Approximate values from a learned model for possibly hypothetical materials (not calculations)

According to ML-r2SCAN with HSE06 band edges, Al vacancy in BaCa4Al8OsO20 [P21/m] (remark: further charges may be stable) has a (0/1+) charge transition level above the VBM of 0.46 eV.
At the ML-r2SCAN with HSE06 band edges level, the interface between ScRh and CdZnTe₂(001) (remark: this method failed a lab check) shows a barrier height Φ_Bn of 0.58 eV.
At the ML model of a dielectric-dependent hybrid + spin-orbit coupling level, the CaZrₓGe₁₋ₓO₃ (x = 0.5)/strontium stannate heterojunction, coherently strained to (001)-oriented K₀.₅Ag₀.₅TaO₃ (remark: this method failed a lab check) shows a valence-band edge of CaZr₀.₅Ge₀.₅O₃ above that of SrSnO₃ of 0.29 eV.
At the ML-r2SCAN meta-GGA level, tetragonal SnZn₄AlSr₄ [P4mm] shows a r2SCAN plasma frequency of 3.20 eV.
According to ML-r2SCAN+rVV10, the S_Te + Te_S antisite pair in rhombohedral ordered CaTe₀.₇₅S₀.₂₅ [R3m] (charge: 0) has a site-exchange energy for two neighboring atoms of -0.19 eV.
According to ML-r2SCAN meta-GGA, NbV4Mo10Pt2 [I4/mmm] has a formation enthalpy of -0.15 eV per atom.
At the ML-r2SCAN meta-GGA level, orthorhombic FeGeS [Pmn2₁] (remark: without LO-TO splitting) shows a highest Γ-point phonon frequency of 421 cm⁻¹.
According to ML-HSE06 hybrid DFT, tetragonal Si₇O₁₂S₂ [I4̄] has a static ε_r of 3.74.
According to ML-HSE06 hybrid DFT, monoclinic Rb₂Si₂S₅ [C2/c] has an estimated band-gap energy of 4.32 eV.
At the ML-r2SCAN+rVV10 with HSE06 band edges level, an Al-on-Sn substitution in rhombohedral tin disulfide (SnS₂) [R3̄m] (remark: further charges may be stable) shows a (1-/0) charge transition level above the VBM of 0.67 eV.
At the ML-r2SCAN+rVV10 with HSE06 band edges level, carbon(111) (diamond structure) with a rhenium(0001) overlayer shows a barrier height Φ_Bn of 4.06 eV.
At the ML-evGW0 level, tetragonal RbKN₂O₆ [I4̄2d] shows an estimated band-gap energy of 8.53 eV.